Neural-network predictions (not first-principles results)

| Compound | Space group | System | Theory | Remark | Result |
|---|---|---|---|---|---|
| MgGdGaO4 (magnesium gadolinium gallium oxide) | #74 | - | ML-DFT-r2SCAN | - | phonon contribution to the Helmholtz free energy (T = 100 K) 63.3 meV atom⁻¹ |
| Mn5Ti2Si3 | C2/m | - | ML-DFT-r2SCAN | - | ρ 5.79 g/cm3 |
| Y5CuAu4 | P4/mmm | - | ML-DFT-r2SCAN | - | minimum unscreened plasma energy over polarizations 4.45 eV |
| Fe3ThV4O12 (iron thorium vanadium oxide) | #6 | - | ML-DFT-r2SCAN | - | energy of the lowest non-ferromagnetic order relative to the ferromagnetic state -107 meV per magnetic atom |
| Cu-Pt compound Cu5Pt | #65 | - | ML-DFT-r2SCAN | - | predicted band gap with SOC 0.00 eV |
| CaPd3AuIn | P-6m2 | - | ML-DFT-r2SCAN | - | average interband ε₂ between 800 and 2500 nm 28.7 |
| Ga-Fe-Ru-W compound Ga12FeRu16W3 | #12 | - | ML-DFT-r2SCAN | - | spin polarisation of the current -5 % |
| KAu(SO4)2 | #14 | - | ML-DFT-r2SCAN | - | mean phonon frequency 478 cm^-1 |
| Li12Hf3Ni4Pt9Rh26 | I4mm | - | ML-DFT-r2SCAN | - | interband ε_2 at 2 eV 22.8 |
| La-Zn compound La2Zn | #139 | - | ML-r2SCAN+rVV10 | - | minimum plasma energy ħω_p 2.98 eV |
| Ba-Sc-Mo compound BaSc2Mo | #166 | - | ML-DFT-r2SCAN | - | bulk resistivity × electron mean free path 29.8 ×10⁻¹⁶ Ω m² |
| InPtGe2 | Pmn21 | - | ML-DFT-r2SCAN | - | opaque-surface solar absorptance α_sol 40.1 % |
| Ir-Pt compound IrPt5 | #140 | - | ML-DFT-r2SCAN | - | predicted band gap with SOC 0.00 eV |
| Ca-Pt-Zn-Al compound CaPtZnAl2 | #119 | - | ML-DFT-r2SCAN | - | average interband ε₂ between 800 and 2500 nm 33.5 |
| S4PtZn2 | #139 | neutral zinc vacancy | ML-DFT-r2SCAN | - | ΔM_tot per vacancy 0.004 μB |
| Cs4BrCl3 | Pmmm | - | ML-r2SCAN+rVV10 shifted to the HSE06 gap | - | predicted offset of the absorption onset above the band gap 0.101 eV |
| La2SiP | #63 | - | ML-DFT-r2SCAN | - | DFT+SOC formation energy -1.31 eV atom⁻¹ |
| V-Mo-Ni compound V6MoNi | #123 | - | ML-DFT-r2SCAN | - | transverse acoustic velocity 3.03 km/s |
| ScIrCuSi2 (scandium iridium copper silicide) | #119 | - | ML-DFT-r2SCAN | - | single-crystal elastic constant C11 218 GPa |
| Y2TcO5 (yttrium technetium oxide) | #87 | - | ML-DFT-r2SCAN | - | electron effective mass along c 1.47 m_0 |
| LaMg6Ge6 (lanthanum magnesium germanide) | #191 | - | ML-DFT-r2SCAN | - | phonon contribution to the Helmholtz free energy (T = 600 K) -156 meV atom⁻¹ |
| La2PtCr4Sn3 | P-4m2 | - | ML-DFT-r2SCAN | - | K 79 GPa |
| La-In-Co-Ir compound La3In8CoIr | #2 | - | ML-DFT-r2SCAN | - | product of resistivity and electron mean free path along the least favourable axis 41.5 ×10⁻¹⁶ Ω m² |
| BaSnO3 (barium stannate) | #160 | native oxygen interstitial | ML-DFT-HSE06 | further charges may be stable | donor level (+/0) below E_c 2.21 eV |
| La3Cu2Ag2Bi3S12 | #2 | - | ML-DFT-r2SCAN | - | effective hole mass along the crystallographic c axis 1.62 m_0 |
| Mg5BaCr6O13 (magnesium barium chromium oxide) | #187 | - | ML-r2SCAN+U | - | magnetic moment per atom 0.001 μB/atom |
| Ti12Fe6Rh5Se9 (titanium iron rhodium selenide) | #47 | - | ML-DFT-r2SCAN | - | root-mean-square Fermi velocity 2.50 ×10⁵ m/s |
| Sr4In6O13 | Iba2 | - | ML-DFT-r2SCAN | - | n 2.03 |
| Hf2CrCo3 | R-3m | - | ML-DFT-r2SCAN | - | intensity reflection coefficient at 450 nm 58.0 % |
| La4Y3Al14Cu8Ir3 | #166 | - | ML-DFT-r2SCAN | - | intensity reflection coefficient at 550 nm 53.4 % |
| Rb2C2O4 | Pbam | (011) surface, from the bulk band edges | ML-r2SCAN+U | - | E_vac − E_CBM 1.76 eV |
| Pd-Zr-W-Sn compound PdZrW2Sn2 | #107 | - | ML-DFT-r2SCAN | - | single-crystal elastic constant C13 119 GPa |